# Surrogate-model predictions for materials that may not exist

CuAlTeS [I2_12_12_1]
functional: ML-r2SCAN
static dielectric constant: 9.6

Ta2NiSe4S2 [C2/m]
functional: ML-HSE06
estimated band gap: 0.00 eV